Machine-learning estimates, not calculations

## tetragonal trinickel phosphide (110)/rock-salt neodymium monotelluride (100)
ML-predicted r2SCAN+rVV10 results
work of separation: 1.82 J/m2

## rhombohedral Zr3O(10-11)/L10 platinum manganese (001)
ML-predicted r2SCAN+rVV10 results
work of separation: 3.55 J/m2

## cubic gallium arsenide (111)B/rhombohedral RbLuSe2(0001)
ML-predicted r2SCAN+rVV10 results
work of separation: 0.54 J/m2

## cubic LaRu2(111)/tetragonal niobium tetratelluride (111)
ML-predicted r2SCAN+rVV10 results
work of separation: 2.44 J/m2